# A fitted model's guesses for materials that may not exist (not simulated directly)

1. orthorhombic CaNd$_{2}$Co$_{3}$ in Immm, no. 71: ML-DFT-r2SCAN C$_{abs}$/V of a small sphere in water (400–700 nm) 14.9 μm²/μm³